- InAlTe3 in Cc, Fe-for-In substitution: ML-r2SCAN+rVV10 with HSE06 band edges (remark: further charges may be stable) (0/-1) defect level above the top of the valence band 0.6 eV
- SmMnB4(010) surface in Pbam: ML-r2SCAN energy of nitrogen adsorption with the regularized-restored SCAN (r²SCAN) functional -1.9 eV
- Pm-3m RuAl(100) on P63/mmc InGaO3(0001): ML-r2SCAN+rVV10 with HSE06 band edges (remark: this method failed a lab check) n-type Schottky barrier 0.3 eV
- RuTaO4 in I41md, neutral O vacancy, O-rich: ML-r2SCAN E_f 4.7 eV
- glassy 95Ga2O3-5Al2O3 (mol%): an ML model of a learned potential dens. 4.2 g/cm3
- Sb2S3 in R-3m: ML-r2SCAN+D4 estimated bandgap energy 0.5 eV
- amorphous Mg48Al43Hf9 oxynitride with 15% N: ML-r2SCAN with HSE06's shift (remark: a learned potential made the glass; this method failed a lab check) estimated band gap energy by the Tauc method 4.4 eV
- amorphous Mo84Si16: ML-r2SCAN (remark: a learned potential made the glass) dens. 9.1 g/cm3
- CuPd(110) on Ta3N5(011) (pseudobrookite structure): ML-r2SCAN+rVV10 with HSE06 band edges n-type Schottky barrier 0.3 eV
- Na(110) in contact with X1 oxyorthosilicate-structured La2SiO5(−101): ML-r2SCAN+rVV10 with HSE06 band edges n-type Schottky barrier 1.5 eV
- single-layer h-BN/RuAl(110) interface: ML-r2SCAN+rVV10 unrelaxed separation energy per unit area 0.4 J m-2
- Re2SbTe3W in P-1, neutral Re vacancy, Re-rich: ML-r2SCAN+rVV10 E_f 2.3 eV
- Cmcm ZrTe5(010) on C2/c CaGa4O7(110): ML-r2SCAN+rVV10 with HSE06 band edges (remark: this method failed a lab check) n-type Schottky barrier 1.8 eV
- RbGaSn in I4/mmm: an ML model of the bands' velocities (r2SCAN, with PBEsol's spin-orbit correction) ħω_p (r²SCAN) 2.6 eV
- Cd4HgSe5 in Pnc2: ML-r2SCAN and r2SCAN+rVV10 static ε_r 12
- Pm-3m PbTiO3(100) on P63/mmc WS2(0001): ML-r2SCAN+rVV10 (remark: this method failed a lab check) interfacial work of separation 0.5 J m-2